Machine-learning estimates, not calculations

MgO (Fm-3m), I at a site normally held by O adjacent to a single Mg vacancy
functional: ML-HSE06
binding energy of the -1 complex: 2.69 eV

hexagonal GaN, Sc on Ga's site next to interstitial Co
functional: estimated HSE06
stabilization energy of the pair in Sc_Ga(0) + Co_i(+1) → Sc_Ga–Co_i(+1): 0.27 eV

diamond-cubic Ge (Fd-3m), Al_Ge-Cr_i pair
functional: surrogate HSE06
association energy for Al_Ge(-1) + Cr_i(+1) → Al_Ge–Cr_i(0): 0.58 eV

α-quartz SiO2, complex of substitutional magnesium on the silicon sublattice and rhenium in place of one silicon atom
functional: ML-HSE06
defect-pair binding energy for Mg_Si(0) + Re_Si(+1) → Mg_Si–Re_Si(+1): 2.72 eV

m-HfO2, K on the Hf sublattice and one Ni atom in an interstitial position side by side
functional: ML-estimated HSE06
binding energy (positive if they attract) (Fermi level at mid-gap): 1.59 eV

monoclinic ZrO2, Nb in place of one Zr atom beside Cd replacing a Zr atom
functional: surrogate HSE06
binding energy of the complex formed via Cd_Zr(-2) + Nb_Zr(+1) → Cd_Zr–Nb_Zr(-1): 0.6 eV

zinc-blende GaSb (F-43m), 1NN complex of a single H interstitial with F on the Sb sublattice
functional: ML-estimated HSE06
binding energy when E_F lies at the conduction band's bottom: 1.32 eV

zinc-blende InP, Be on the In sublattice next to substitutional O on the P site
functional: estimated HSE06
binding energy (positive if they attract) (Fermi level at the conduction band's bottom): 0.5 eV

diamond (carbon), pair made of the vanadium interstitial and the iron interstitial
functional: ML-predicted HSE06
binding energy (positive if they attract) (Fe_i(+1) + vanadium_i(+1) → Fe_i–vanadium_i(+2)): 0.51 eV

sphalerite ZnTe, extra Na atom between lattice sites directly beside Sc occupying one Zn site
functional: estimated HSE06
binding energy, neutral complex from neutral partners: 0.92 eV

SiGe, ordered as zinc blende (the real alloy is random), first-neighbour pair formed by substitutional P on the Ge site and the Mg_Ge substitutional defect
functional: ML-predicted HSE06
energy gain upon Mg_Ge(-2) + P_Ge(+1) → Mg_Ge–P_Ge(-1): 0.76 eV

HfSiO4 (I41/amd), Be_Si-S_O complex
functional: ML-estimated HSE06
binding energy of the pair in charge state 0: 3.62 eV